Surrogate-model predictions

When Mg(10$\bar{1}$1)/NiSb(0001) is calculated with ML-predicted r2SCAN+rVV10, the ideal work of separation (W$_{sep}$) is 2.43 J/m². When Au(001) on α-cristobalite-structured SiO$_2$(001) is calculated with ML-predicted r2SCAN+rVV10 (remark: this method failed a lab check: a work of adhesion's change between two substrates), the separation work is 1.21 J/m². When Cd(0001)/Ba$_2$TiSi$_2$O$_8$(100) is calculated with ML-predicted r2SCAN+rVV10 (remark: this method failed a lab check: work of separation), the ideal work of separation (W$_{sep}$) is 0.49 J/m². We ran ML-predicted r2SCAN+rVV10 on tetragonal MoO$_2$(001)/Co$_2$MnSn(111) and found that its ideal work of separation (W$_{sep}$) is 2.72 J/m². When TiN(100)/Li$_2$PdO$_2$(001) is calculated with ML-predicted r2SCAN+rVV10 (remark: this method failed a lab check: work of separation), the ideal work of separation (W$_{sep}$) is 1.53 J/m². We ran ML-predicted r2SCAN+rVV10 on ZrSi$_2$(001)/MnIr(112) and found that its ideal work of separation (W$_{sep}$) is 3.58 J/m². We ran ML-predicted r2SCAN+rVV10 on Pnma PtGe(001) on P63/mmc Hf(10-10) and found that its ideal work of separation (W$_{sep}$) is 3.88 J/m². When TiRe(100)/Nb$_2$GaC(0001) is calculated with ML-predicted r2SCAN+rVV10, the ideal work of separation (W$_{sep}$) is 5.63 J/m². We ran ML-predicted r2SCAN+rVV10 on Rh(111)/Pt(110) and found that its ideal work of separation (W$_{sep}$) is 4.15 J/m². We ran ML-predicted r2SCAN+rVV10 on FeNi(001)/Mn$_2$Au(001) and found that its ideal work of separation (W$_{sep}$) is 3.85 J/m². When SrMg(100)/AgLaOS(102) is calculated with ML-predicted r2SCAN+rVV10 (remark: this method failed a lab check: work of separation), the ideal work of separation (W$_{sep}$) is 1.52 J/m². We ran ML-predicted r2SCAN+rVV10 on P63/mmc Zr(0001) on Pm-3m YB6(110) and found that its ideal work of separation (W$_{sep}$) is 4.28 J/m². When VRh$_3$(100)/CdP$_2$(100) is calculated with ML-predicted r2SCAN+rVV10 (remark: this method failed a lab check: work of separation), the ideal work of separation (W$_{sep}$) is 2.66 J/m². We ran ML-predicted r2SCAN+rVV10 on Mg$_2$Sn(110)/SiGe(110) and found that its ideal work of separation (W$_{sep}$) is 1.42 J/m². When Ir(001) on KTaO$_3$(110) is calculated with ML-predicted r2SCAN+rVV10 (remark: this method failed a lab check: a work of adhesion's change between two substrates), the separation work is 1.35 J/m². When Ba$_5$Nb$_4$O$_{15}$(0001)/Ca$_2$SnO$_4$(010) is calculated with ML-predicted r2SCAN+rVV10, the ideal work of separation (W$_{sep}$) is 1.01 J/m². We ran ML-predicted r2SCAN+rVV10 on ErAs(100)/Ti$_3$InN(100) and found that its ideal work of separation (W$_{sep}$) is 2.86 J/m². When RbMnF$_3$(100)/Pb$_2$OClF(010) is calculated with ML-predicted r2SCAN+rVV10, the ideal work of separation (W$_{sep}$) is 0.42 J/m². When CoSn(20$\bar{2}$1)/K$_2$SnCl$_6$(100) is calculated with ML-predicted r2SCAN+rVV10 (remark: this method failed a lab check: work of separation), the ideal work of separation (W$_{sep}$) is 0.36 J/m². We ran ML-predicted r2SCAN+rVV10 on KF(100)/CaGe$_2$O$_5$(010) and found that its ideal work of separation (W$_{sep}$) is 0.5 J/m². When PbClF(001)/PrOI(001) is calculated with ML-predicted r2SCAN+rVV10, the ideal work of separation (W$_{sep}$) is 0.34 J/m². We ran ML-predicted r2SCAN+rVV10 on Sr(001) on MoSi2(110) (molybdenum disilicide structure) (remark: this method has passed no lab check, and failed one on pairs that react) and found that its separation work is 1.5 J/m². When F-43m CdSe(110) on Fm-3m Mg2Si(110) is calculated with ML-predicted r2SCAN+rVV10, the ideal work of separation (W$_{sep}$) is 1.43 J/m². We ran ML-predicted r2SCAN+rVV10 on LaCuO$_3$(01$\bar{1}$2)/Bi$_2$GeO$_5$(100) (remark: this method failed a lab check: work of separation) and found that its ideal work of separation (W$_{sep}$) is 2.33 J/m². When Pm-3m CoAl(110) on Fm-3m LaTe(100) is calculated with ML-predicted r2SCAN+rVV10, the ideal work of separation (W$_{sep}$) is 1.7 J/m². When MoC(11$\bar{2}$0)/AlAsO$_4$(10$\bar{1}$2) is calculated with ML-predicted r2SCAN+rVV10 (remark: this method failed a lab check: work of separation), the ideal work of separation (W$_{sep}$) is 2.72 J/m². When SrHg(100)/Y$_3$Ge$_5$(001) is calculated with ML-predicted r2SCAN+rVV10, the ideal work of separation (W$_{sep}$) is 1.61 J/m². When Ni$_3$Sn$_4$(100)/CuGaS$_2$(101) is calculated with ML-predicted r2SCAN+rVV10 (remark: this method failed a lab check: work of separation), the ideal work of separation (W$_{sep}$) is 1.48 J/m². When P-421c Pd4Se(001) on Fd-3m Bi2Ir2O7(100) is calculated with ML-predicted r2SCAN+rVV10, the ideal work of separation (W$_{sep}$) is 2.3 J/m². When KErS$_2$(0001)/AlAs(110) is calculated with ML-predicted r2SCAN+rVV10, the ideal work of separation (W$_{sep}$) is 0.22 J/m². We ran ML-predicted r2SCAN+rVV10 on LaGa$_2$(0001)/GaSb(110) (remark: this method failed a lab check: work of separation) and found that its ideal work of separation (W$_{sep}$) is 1.82 J/m². We ran ML-predicted r2SCAN+rVV10 on Ag(110)/polar orthorhombic ZrO$_2$(110) (remark: this method failed a lab check: work of separation) and found that its ideal work of separation (W$_{sep}$) is 0.99 J/m².